Calculated results with some random noise added

approximate HSE06 gives the V_Al-H_i complex in alpha-Al2O3 [R-3c] (remark: v_Al can rearrange into a lower defect) a pair binding energy at total charge -2 of 2.96 eV.

approximate HSE06 gives a Si_C substitution beside substitutional magnesium on the carbon sublattice in cubic diamond (C) a binding energy associated with Mg_C(-2) + Si_C(0) → Mg_C–Si_C(-2) of -1.28 eV.

approximate HSE06 predicts that a complex of germanium substituting for silicon and a V_N vacancy in β-Si3N4 has a binding energy (attraction positive) for Ge_Si(-2) + v_N(-1) → Ge_Si–v_N(-3) of 1.32 eV.

approximate HSE06 predicts that Mo on W's site next to N on Se's site in 2H-WSe2 has a binding energy (positive if they attract) (between neutral defects) of -0.52 eV.

approximate HSE06 gives N on O's site next to Sr on Zr's site in monoclinic ZrO2 [P21/c] (remark: N_O–Sr_Zr(+5) may not be converged; the host may rearrange around Sr_Zr(0)) an energy lowering upon pairing, N_O(+5) + Sr_Zr(0) → N_O–Sr_Zr(+5) of 1.27 eV.

approximate HSE06 predicts that an extra, interstitial O atom next to an O atom at an interstitial site in zinc-blende SiGe (an ordered alloy) has a binding energy at E_F = mid-gap of 0.61 eV.

approximate HSE06 predicts that a complex of substitutional N on the O site and a single Ta atom replacing Hf at nearest-neighbour separation in m-HfO2 has a binding energy for N_O(-1) + Ta_Hf(+1) → N_O–Ta_Hf(0) of 0.7 eV.

approximate HSE06 gives interstitial O next to interstitial O in cubic Y2O3 [Ia-3] (remark: O_i–O_i(-4) is lower with its parts further apart) a charge-conserving binding energy for O_i(-2) + O_i(-2) → O_i–O_i(-4) of -1.5 eV.